Surrogate-model predictions

monoclinic hafnia, Li_Hf–As_O pair by ML-estimated HSE06 (remark: shallow levels aren't counted) => E(6+/4+) - E_VBM 0.72 eV
beta-gallium(III) oxide, Sr_Ga–Lu_Ga pair by ML-predicted HSE06 (remark: shallow levels aren't counted) => E(0/-) - E_VBM 0.95 eV
silicon, vanadium–vacancy pair moving on the Si sublattice, q=0 by surrogate r²SCAN => migration barrier 1.79 eV
bixbyite indium(III) oxide, Fe_i–F_O pair by ML-estimated HSE06 => pair binding energy (positive if bound) for F_O^+ + Fe_i^2+ -> (F_O–Fe_i)^3+ -0.72 eV
fluorite-type nickel disilicide [Fm-3m], Ru–vacancy pair moving on the Si sublattice by ML-r²SCAN => migration barrier 2.17 eV
zinc(II) oxide, H_i–Fe_i pair by estimated HSE06 => pair binding energy (positive if bound) for Fe_i^2+ + H_i^+ -> (Fe_i–H_i)^3+ -0.79 eV
germanium, C_i–In_Ge pair by estimated HSE06 => pair binding energy (positive if bound) for Fermi energy at the valence band edge 0.76 eV
magnesia, In_Mg–B_Mg pair by surrogate HSE06 (remark: shallow levels aren't counted) => E(-/2-) - E_VBM 6.3 eV
gallium(III) phosphide, diffusion of interstitial Si, q=+4 by ML-predicted HSE06 => migration barrier 2.07 eV
baddeleyite (zirconium dioxide), Na_Zr–As_Zr pair by ML-estimated HSE06 => pair binding energy (positive if bound) for Fermi level at the host's own trapped hole's level 0.07 eV
alpha-aluminum oxide [R-3c], N_i–Sn_Al pair by ML-predicted HSE06 => pair binding energy (positive if bound) for Sn_Al^+ + N_i^0 -> (Sn_Al–N_i)^+ 0.14 eV
4H-silicon carbide [P6_3mc], vanadium on the C site next to Te on the C site by ML-HSE06 (remark: shallow levels aren't counted) => E(0/-) - E_VBM 2.8 eV
cubic carbon [Fd-3m], O_i–C_i pair by ML-estimated HSE06 => pair binding energy (positive if bound) for C_i^- + O_i^0 -> (C_i–O_i)^- 3.78 eV
wurtzite AlN [P63mc], B on Al's site next to La on Al's site by ML-predicted HSE06 (remark: shallow levels aren't counted) => E(2+/+) - E_VBM 0.03 eV
beta-Si3N4 [P63/m], interstitial Fe next to interstitial Na by ML-predicted HSE06 (remark: shallow levels aren't counted) => E(2+/+) - E_VBM 2.3 eV
hexagonal lanthana [P-3m1], Cd_La–C_La pair by ML-HSE06 (remark: shallow levels aren't counted) => E(5-/6-) - E_VBM 4.5 eV
rutile stannic oxide [P4_2/mnm], diffusion of interstitial vanadium, q=+5 by surrogate HSE06 => migration barrier 0.71 eV
cubic yttria [Ia-3], Zn_Y–Sc_Y pair by estimated HSE06 (remark: shallow levels aren't counted) => E_CBM - E(0/-) 4.5 eV
gallium(III) arsenide, v_As–Ba_Ga pair by estimated HSE06 => pair binding energy (positive if bound) for Ba_Ga^- + v_As^+ -> (Ba_Ga–v_As)^0 1.84 eV
tetragonal STO [I4/mcm], Hf_Sr–Fe_Sr pair by surrogate HSE06 (remark: shallow levels aren't counted) => E(+/0) - E_VBM 3.23 eV
gallium(III) nitride, diffusion of interstitial Fe, q=0 by ML-predicted r²SCAN => migration barrier 0.98 eV
zinc-blende boron arsenide [F-43m], diffusion of interstitial Ge, q=+2 by surrogate HSE06 => migration barrier 2.07 eV
rhombohedral LaAlO3 [R-3c], Nb on Al's site next to Nb on Al's site by surrogate HSE06 => pair binding energy (positive if bound) for neutral defects 0.5 eV
hexagonal boron nitride, Mn_i–H_i pair by ML-predicted HSE06 => pair binding energy (positive if bound) for neutral defects 3.98 eV
cubic scandia [Ia-3], N_i–Zn_Sc pair by ML-HSE06 => pair binding energy (positive if bound) for neutral defects 2.63 eV
low quartz (silicon dioxide), Na_i–Be_i pair by ML-predicted HSE06 (remark: shallow levels aren't counted) => E(+/-) - E_VBM 6.78 eV
romarchite (stannous oxide), W_Sn–Be_Sn pair by surrogate HSE06 => pair binding energy (positive if bound) for Be_Sn^- + W_Sn^+ -> (Be_Sn–W_Sn)^0 1.05 eV
rutile germania [P4_2/mnm], Mg_Ge–Hf_Ge pair by ML-HSE06 => pair binding energy (positive if bound) for Fermi energy at the valence band edge 0.33 eV
wurtzite beryllia [P6_3mc], Li_Be–I_O pair by ML-HSE06 (remark: shallow levels aren't counted) => E(2+/+) - E_VBM 1.26 eV
orthorhombic disilicon dinitride oxide [Cmc2_1], H_i–Cu_i pair by ML-estimated HSE06 => pair binding energy (positive if bound) for neutral defects 3.64 eV